About these data: all values are estimated by a machine-learned model of the named method and are neither calculated nor measured. Some random noise has been added.

For one As atom in place of a host Si atom at an interface site in the ZrC (rock salt)/Si(110) stack (remark: an idealized interface), the surrogate r2SCAN meta-GGA interfacial segregation energy (energy at the preferred interface site, taking the semiconductor interior as zero) is -1.2 eV.
The table lists the surrogate r2SCAN meta-GGA segregation energy (energy change on moving the dopant from inside the semiconductor to its most stable interface site) for interstitial W at an interface site in the Pt₃Si/SiGe(100) stack (remark: an idealized interface) as -3.4 eV.
With the surrogate r2SCAN meta-GGA functional, the segregation energy (final minus initial energy as the dopant leaves the semiconductor interior for the best interface site) for an interface between Ca (fcc) and Si(110) containing Ge occupying one Si site (remark: an idealized interface) works out to -0.20 eV.
Modelling As substituting for Ge at the interface of Ge(100) with an overlayer of Zr (remark: an idealized interface) with surrogate r2SCAN meta-GGA, one finds that the segregation energy (best interface site versus semiconductor bulk, negative values favour pile-up) is about -1.5 eV.
Surrogate r2SCAN meta-GGA | the Sb-on-Si substitution at the interface that Si(110) forms with Y₂Au (remark: an idealized interface) | segregation energy (best interface site versus semiconductor bulk, negative values favour pile-up) | about -1.7 eV
